Output of a DFT surrogate (not calculations)

Q: What does ML-DFT-HSE06 give for WTe$_{7}$O$_{24}$ (R$\bar{3}$, No. 148)?
A: The ε$_{s}$ is 17.5.

Task: estimate the ML-DFT-r2SCAN result for the (102) surface of CdAl2SnN4 (I-42m).
Answer: E$_{surf}$ 1.92 J m-2

Task: estimate the ML-r2SCAN+rVV10 result for monolayer GeSe on Td-WTe2.
Answer: unrelaxed work of separation W$_{sep}$ 0.33 J m-2

Q: What does ML-DFT-r2SCAN give for the (112) surface of SrY$_{2}$(P$_{2}$O$_{7}$)$_{2}$ (P$\bar{1}$, No. 2) (from the bulk band edges)?
A: The ionization energy is 8.13 eV.

Task: estimate the ML-DFT-r2SCAN result for MnPt$_{2}$Zn (Pmmm, No. 47).
Answer: formation energy per atom -0.67 eV per atom

Q: What does ML-r2SCAN+rVV10 give for the (100) surface of triniobium aluminide (Pm$\bar{3}$n, No. 223)?
A: The E$_{surf}$ is 2.48 J m-2.

Task: estimate the ML-r2SCAN, quasi-harmonic to first order result for PrBi$_{2}$P$_{3}$O$_{12}$ (C222$_{1}$, No. 20).
Answer: α$_{V}$/3 at 300 K (r2SCAN) 6.3 ppm/K

Q: What does ML-DFT-r2SCAN give for the (102) surface of SmSF (P4/nmm)?
A: The E$_{surf}$ is 0.83 J m-2.